These calculated values have been blurred a little, so none is exact

| compound | symmetry | system | method | remark | result |
|---|---|---|---|---|---|
| monoclinic HfO2 | - | nearest-neighbour configuration of a single N atom replacing O and Sr on the Hf sublattice | approximate HSE06 | the host may rearrange around N_O–Sr_Hf(+4); N_O–Sr_Hf(+4) may not be converged; the host may rearrange around Sr_Hf(0) | binding energy (positive if they attract) (N_O(+4) + Sr_Hf(0) → N_O–Sr_Hf(+4)) 1.88 eV |
| alpha-quartz SiO2 | P3221 | As at a Si site next to P substituting for Si | approximate HSE06 | the host may rearrange around As_Si–P_Si(0) | stabilization energy of the pair in As_Si(-1) + P_Si(+1) → As_Si–P_Si(0) 1.98 eV |
| HfSiO4 | I41/amd | C in interstitial configuration with charge -2, zircon-type | approximate r2SCAN | - | migration enthalpy (along [1 0 0]) 1.38 eV |
| In2O3 | - | interstitially diffusing Br, q = -1, bixbyite | approximate r2SCAN | In r2SCAN a form with the displaced host atom further from the guest, or the host further rearranged, lies up to 0.3 eV below the lowest compact form | migration enthalpy (in all three dimensions) 1.39 eV |
| 3C-SiC | - | aluminum at a silicon site beside an aluminum atom occupying a silicon site | approximate HSE06 | Al_Si(0) may not be converged | binding energy (positive if they attract) (Al_Si(-1) + Al_Si(0) → Al_Si–Al_Si(-1)) -0.27 eV |
| Si2N2O | Cmc21 | migration of interstitial Au, orthorhombic, charge -1 | approximate HSE06 | - | hopping barrier for long-range diffusion (along [0 0 1]) 1.12 eV |
| α-Al2O3 | - | C on O's site next to Cl on O's site | approximate HSE06 | - | Fermi-level-dependent binding energy at mid-gap 1.01 eV |
| wurtzite AlN | - | Zr atom occupying an Al site | approximate HSE06 | - | transition level above valence band (+1/0) 4.23 eV |
| fcc Cu | - | He interstitial | approximate r2SCAN | - | activation energy for migration (in all three dimensions) 0.51 eV |
| bcc Mo | - | He interstitial | approximate r2SCAN | - | rate-limiting migration barrier (in all three dimensions) 0 eV |
| alpha-GaN | - | complex of Be on the Ga sublattice and the Be interstitial at nearest-neighbour separation | approximate HSE06 | - | binding energy in the neutral charge state 4.69 eV |
| diamond cubic Si | - | In in place of one Si atom next to Pt at a Si site | approximate HSE06 | - | binding energy (positive if they attract) (In_Si(-1) + Pt_Si(+1) → In_Si–Pt_Si(0)) 0.82 eV |
| BN | F-43m | interstitial C diffusion, zinc-blende, charge 0 | approximate r2SCAN | - | energy barrier for diffusion (excluding formation) (in all three dimensions) 1.46 eV |
| bulk 2H-MoS2 | - | one W atom in place of a host Mo atom and C at a site normally held by S on neighbouring sites | approximate HSE06 | - | transition level above valence band (0/-1) 1.19 eV |
| HfZrO4 | Pc | N on the O site paired with Y replacing a Hf atom, an ordered alloy | approximate HSE06 | - | charge-conserving binding energy for N_O(+3) + Y_Hf(-1) → N_O–Y_Hf(+2) 0.96 eV |
| zinc-blende GaP | - | S_P–V_P complex in charge state -2 | approximate r2SCAN | - | long-range migration barrier (in all three dimensions) 2.61 eV |